{"compound": "non-crystalline Ge-Te-As-S (40 at.% Te, 13 at.% As and 7 at.% S, balance Ge)", "method": "ML-r2SCAN+rVV10", "remark": "a learned potential made the glass", "density (d) [g/cm³]": 5.15}
{"compound": "non-crystalline tantalum yttrium zirconium oxide (Ta0.57Y0.3Zr0.13O2.135)", "method": "ML-r2SCAN+rVV10", "remark": "a learned potential made the glass", "density (d) [g/cm³]": 7.03}